Please note that all values here are machine-learned estimates of the indicated method's results, not actual calculations or measurements. Some random noise has been added.

The ML-estimated HSE result for the incremental binding energy (separate cluster and interstitial minus the combined complex, all neutral) of a monovacancy with four Al substituted in its first shell in diamond cubic Si (Fd-3m) after capturing the Zn interstitial is 2.1 eV.
The ML-estimated r2SCAN+rVV10 relaxed work of separation (impurity left on the energetically preferred surface) for the interface between Zn (0001) and corundum-structured Al2O3 (0001) containing 2.6 atoms of Al per square nanometre (remark: this method failed a lab check: a work of adhesion's change between two substrates) is 1.5 J/m².
The entry for Bi at a site normally held by Ge at the interface between LaCu2 (relaxed from COD 1524225) and Ge (110) (remark: an idealized interface) records the ML-estimated r²SCAN interfacial segregation energy (energy at the preferred interface site, taking the semiconductor interior as zero) as -1.4 eV.
With the ML-estimated HSE functional, the E_bind (energy released on pairing) for neutral pair from neutral constituents for a Ba_Ga-Zr_i pair in 3C-GaP works out to 3.2 eV.
Checked the ML-estimated r²SCAN segregation energy (minimum dopant energy over interface sites minus its energy within the semiconductor) for the Ti interstitial at the interface of WP2 on Si (111) (remark: an idealized interface) and got -1.80 eV.
For interstitial Zn placed at the alpha-FeSi2 (tetragonal)-on-Si (100) interface (remark: an idealized interface), the ML-estimated r²SCAN interfacial segregation energy (energy at the preferred interface site, taking the semiconductor interior as zero) is -2.18 eV.
For the E_bind (positive means attraction) for neutral pair from neutral constituents of Ag on Si's site next to P on Si's site in zinc-blende SiGe (F-43m, an ordered alloy), ML-estimated HSE yields 1.03 eV.
Entry for a dopant-vacancy complex of composition InSb2V in silicon-I (remark: all defects neutral): ML-estimated HSE overall binding energy = 4.6 eV.
Within the ML-estimated HSE approximation, the binding energy Eb (neutral defects, energy released on pairing) for interstitial Ag next to interstitial Ni in theta-Al2O3 (C2/m) takes the value 0.69 eV.
Turning to a nearest-neighbor As_Si–Scᵢ pair in elemental silicon, the ML-estimated HSE complex binding energy (isolated defects minus complex) for neutral pair from neutral constituents amounts to 0.36 eV.
Here the binding energy (positive if they attract) (between neutral defects) for a pair made of a Mo interstitial defect and a S substitutional on N in zinc-blende BN is given by ML-estimated HSE as 1.6 eV.
Note that the ML-estimated r²SCAN impurity-modified work of separation for bixbyite-structured In2O3 (110) covered first with a sheet density of 8.3e14 Cr atoms per cm² and then with RuAl (110) (remark: not checked against measurements) is about 2.7 J/m².
The short answer is that the ML-estimated r2SCAN+rVV10 relaxed interfacial work of separation for the TiAl (101)/AlF3 (01-12) interface with a sheet density of 7.6e14 F atoms per cm² (remark: this method failed a lab check: a work of adhesion's change between two substrates) is about 0.6 J/m².
Note on the Pd_i–Na_i pair in anatase TiO2: pair binding energy for neutral defects (positive means attraction) with ML-estimated HSE is about 1.29 eV.
Density functional theory with ML-estimated r2SCAN+rVV10 puts the relaxed adhesion energy (work per area to split the interface, minimized over which surface keeps the impurity) for the Ba (110)/Zr-terminated ZrB2 (0001) interface with 1.33 ML of F (remark: this method has passed no lab check, and failed one on pairs that react) at 1.29 J/m².
Evaluating the total binding energy (neutral cluster relative to all its separate neutral parts, positive if bound) for a complex of one vacancy and one Ga and three Be on adjoining lattice sites in diamond cubic silicon (Fd-3m) with ML-estimated HSE gives 5.5 eV.
The ML-estimated r²SCAN prediction for the best-site segregation energy of Sb on the Si sublattice where Mg meets SiGe (110) (remark: an idealized interface) is -1.18 eV.
Here the relaxed work of separation for In (101) deposited over 13.6 F atoms per square nanometre on ZrC (001) (remark: not checked against measurements) is given by ML-estimated r²SCAN as 1.1 J/m².
